Calculated results with some random noise added

According to approximate HSE06, Ga occupying one Ge site in the first coordination shell of the Li interstitial in diamond-cubic Ge in Fd-3m has a neutral complex dissociation energy of 1.52 eV.